hexagonal Na3Sb(0001) contacted by C15 HfMo2(111) by ML-r²SCAN+rVV10 with HSE06 band edges (remark: this method failed a lab check) → electron barrier -0.22 eV
orthorhombic SrCaSi(001) contacted by hexagonal TaSi2(0001) by ML-r²SCAN+rVV10 with HSE06 band edges (remark: this method failed a lab check) → electron barrier 0.40 eV